Surrogate-model predictions

{"compound": "4H-SiC", "system": "Bi-Ga pair (Bi_C–Ga_Si)", "method": "surrogate hybrid DFT (HSE06)", "binding energy Eb (neutral pair from neutral constituents, isolated defects minus complex) [eV]": 3.18}
{"compound": "monoclinic HfO₂", "space_group": "#14", "system": "F-La pair (F_O–La_Hf)", "method": "ML-predicted hybrid DFT (HSE06)", "binding energy Eb ((F_O–La_Hf)[0] from F_O[1+] + La_Hf[1−], isolated defects minus complex) [eV]": 0.56}